Surrogate-model predictions

{"compound": "AlB2-type YSi2 (10-10)/hexagonal ZnS (10-10) [4H polytype] stack", "method": "surrogate r²SCAN+rVV10", "remark": "this method failed a lab check: work of separation", "work of separation [J/m²]": 0.73}
{"compound": "tetragonal TiH2 (101)/orthorhombic Ag2GeO3 (010) stack", "method": "surrogate r²SCAN+rVV10", "remark": "this method failed a lab check: work of separation", "work of separation [J/m²]": 1.86}
{"compound": "orthorhombic IrGe (011)/rutile IrO2 (101) stack", "method": "surrogate r²SCAN+rVV10", "work of separation [J/m²]": 1.76}
{"compound": "Ti (0001) in contact with TiSi-terminated Ti5Si3 (0001)", "method": "surrogate r²SCAN+rVV10", "remark": "this method has passed no lab check, and failed one on pairs that react", "work of separation [J/m²]": 4.3}
{"compound": "P6/mmm CoSn(20-21) on Immm Sr2PdO3(001)", "method": "surrogate r²SCAN+rVV10", "remark": "this method failed a lab check: work of separation", "work of separation [J/m²]": 0.8}
{"compound": "R-3m PdCoO2(01-15) on R-3m PtCoO2(0001)", "method": "surrogate r²SCAN+rVV10", "work of separation [J/m²]": 3.74}
{"compound": "tetragonal Sr2Nb5O9 (001)/rhombohedral RbErS2 (0001) stack", "method": "surrogate r²SCAN+rVV10", "remark": "this method failed a lab check: work of separation", "work of separation [J/m²]": 0.38}
{"compound": "fluorite-type PtIn2 (110)/α-Ti3AlC2 (0001) stack", "method": "surrogate r²SCAN+rVV10", "work of separation [J/m²]": 3.17}
{"compound": "P6/mmm ScB2(0001) on P63/mmc Ru(10-11)", "method": "surrogate r²SCAN+rVV10", "work of separation [J/m²]": 5.89}
{"compound": "cubic LiZn (111)/cubic Cs2GeF6 (111) stack", "method": "surrogate r²SCAN+rVV10", "remark": "this method failed a lab check: work of separation", "work of separation [J/m²]": 0.45}
{"compound": "spinel ZnRh2O4 (110)/tetragonal NiSi3P4 (102) stack", "method": "surrogate r²SCAN+rVV10", "work of separation [J/m²]": 2.68}
{"compound": "Im-3m W(110) on Pnma GdAlO3(110)", "method": "surrogate r²SCAN+rVV10", "remark": "this method failed a lab check: work of separation", "work of separation [J/m²]": 1.86}